Predictions of a model fitted to DFT for possibly hypothetical materials (not first-principles results).

When In₂Rh₂La [No. 139] is calculated with ML-r2SCAN, the optical reflectivity R at 550 nm is 54.8 %.
We ran ML-r2SCAN on AlSnSb4Pd18 [P4/mmm] and found that its optical reflectivity R at 550 nm is 65.5 %.
When Al₃CuCa₂ [No. 194] is calculated with ML-r2SCAN, the optical reflectivity R at 550 nm is 59.8 %.
When Mn₂CrGeN [No. 123] is calculated with ML-r2SCAN, the optical reflectivity R at 550 nm is 51.4 %.
We ran ML-r2SCAN on Ti₂HfN [No. 65] and found that its optical reflectivity R at 550 nm is 53.4 %.
We ran ML-r²SCAN+rVV10 on Au₂CsGeSe₄ [No. 23] and found that its optical reflectivity R at 550 nm is 23.3 %.
When ZrCaSb₂ [No. 160] is calculated with ML-r²SCAN+rVV10, the optical reflectivity R at 550 nm is 31.3 %.
We ran ML-r2SCAN on Ir₂La₂Si [No. 15] and found that its optical reflectivity R at 550 nm is 47.7 %.
We ran ML-r2SCAN on B₆In [No. 123] and found that its optical reflectivity R at 550 nm is 30.7 %.
When ZnMn₅Pd₆ [No. 65] is calculated with ML-r2SCAN, the optical reflectivity R at 550 nm is 59.8 %.
When Y8Zn3CuGe12Ir16 [P-6m2] is calculated with ML-r2SCAN, the optical reflectivity R at 550 nm is 48.5 %.
When Zn₂CuNi₂La [No. 65] is calculated with ML-r2SCAN, the optical reflectivity R at 550 nm is 58.3 %.
We ran ML-r2SCAN on YSb₂Ge₂ [No. 164] and found that its optical reflectivity R at 550 nm is 51.3 %.
We ran ML-r2SCAN on ZnNiZr₆ [No. 119] and found that its optical reflectivity R at 550 nm is 60.8 %.
We ran ML-r2SCAN on Pd₆Mg₂B [No. 189] and found that its optical reflectivity R at 550 nm is 57.4 %.
When Pr3SiNiMo4Ru5 [Cmmm] is calculated with ML-r2SCAN, the optical reflectivity R at 550 nm is 60.1 %.
We ran ML-r2SCAN on Rh₂Ga₂Mg [No. 12] and found that its optical reflectivity R at 550 nm is 50.6 %.
When Pd₄Sn₂Zn₄AlSr₂ [No. 165] is calculated with ML-r2SCAN, the optical reflectivity R at 550 nm is 61.2 %.
We ran ML-r2SCAN on NiLu₄Ge [No. 97] and found that its optical reflectivity R at 550 nm is 49.3 %.
When ZrTaMoIr [F-43m] is calculated with ML-r2SCAN, the optical reflectivity R at 550 nm is 58.9 %.
We ran ML-r2SCAN on Au₂Sn₉Pa₃Ra₃ [No. 69] and found that its optical reflectivity R at 550 nm is 53.0 %.
We ran ML-r2SCAN on BiFe₄Mg₂Sb [No. 166] and found that its optical reflectivity R at 550 nm is 50.5 %.
When GaPt₄La₂Sb₃ [No. 115] is calculated with ML-r2SCAN, the optical reflectivity R at 550 nm is 47.6 %.
We ran ML-r2SCAN on SrIrAl6 [P4/mmm] and found that its optical reflectivity R at 550 nm is 47.1 %.
We ran ML-r2SCAN on Pt₂NiBa [No. 166] and found that its optical reflectivity R at 550 nm is 51.8 %.
We ran ML-r2SCAN on Zr4NiCN [I4/mmm] and found that its optical reflectivity R at 550 nm is 46.5 %.
When In₈AlMg₂ [No. 123] is calculated with ML-r2SCAN, the optical reflectivity R at 550 nm is 88.2 %.
We ran ML-r2SCAN on Ba5Ga2As [I4/mcm] and found that its optical reflectivity R at 550 nm is 41.2 %.
We ran ML-r2SCAN on PrMg2SnRh10 [Pmm2] and found that its optical reflectivity R at 550 nm is 66.1 %.
When CaPdSb3 [Pbcm] is calculated with ML-r²SCAN+rVV10, the optical reflectivity R at 550 nm is 56.3 %.
When Ir2LaCl6 [P-31m] is calculated with ML-r²SCAN+rVV10, the optical reflectivity R at 550 nm is 18.5 %.
We ran ML-r2SCAN on Sc2Cu3Ge2 [C2/m] and found that its optical reflectivity R at 550 nm is 50.8 %.